Machine-learning estimates, not calculations

At the ML-estimated HSE06 level, In on Ti's site next to interstitial O in rutile TiO2 (remark: shallow levels aren't counted) shows a transition level above valence band (+1/0) of 0.69 eV. According to ML-estimated HSE06, Mo at a Ga site next to a Sb atom occupying a Ga site in beta-Ga2O3 (remark: shallow levels aren't counted) has a +3/+2 level relative to the VBM of 2.5 eV. According to ML-predicted HSE06, a nearest-neighbor pair of a Co_i interstitial and a sulfur atom occupying a nitrogen site in 2H-AlN has a binding energy of the complex formed via S_N(+1) + Co_i(0) → S_N–Co_i(+1) of 0.19 eV. At the ML-estimated HSE06 level, a nearest-neighbor pair of Ta on the W site and substitutional Ca on the W sublattice in 2H-WSe2 shows a binding energy (positive if they attract) (Ca_W(0) + Ta_W(-1) + h⁺ → Ca_W–Ta_W(0)) of 0.59 eV. At the estimated HSE06 level, Zn at a site normally held by Si in the first coordination shell of a single O interstitial in 4H-SiC (space group P63mc) (remark: shallow levels aren't counted) shows a ε(+1/0) − E_V of 0.27 eV. At the ML-estimated HSE06 level, Al on B's site next to interstitial Na in hexagonal BN shows a binding energy with the Fermi level at the conduction band's bottom of 2.35 eV. At the estimated HSE06 level, interstitial Cl next to interstitial H in cubic diamond (C) shows a binding energy of the complex formed via Cl_i(0) + H_i(0) → Cl_i–H_i(0) of 2.97 eV. According to ML-r2SCAN, Au atom at an interstitial site [0] in SiO2 (α-quartz) has a migration enthalpy of 0.32 eV. According to estimated HSE06, a C_Al substitution paired with a Ni atom occupying an Al site in α-Al2O3 (space group R-3c) (remark: shallow levels aren't counted) has a -5/-6 thermodynamic level (from VBM) of 7.57 eV. According to surrogate HSE06, a nearest-neighbor pair of substitutional Zn on the Zr sublattice and Ba on the Zr site in monoclinic ZrO2 has a binding energy of the neutral pair of 1.77 eV. According to ML-estimated r2SCAN, the -1 state of Au(i) in ZnO (space group P63mc) (wurtzite) has a migration barrier of 1.04 eV. According to ML-HSE06, Hf in place of one Si atom beside C substituting for O in zircon, ZrSiO4 has a binding energy (positive if they attract) (between neutral defects) of 0.14 eV.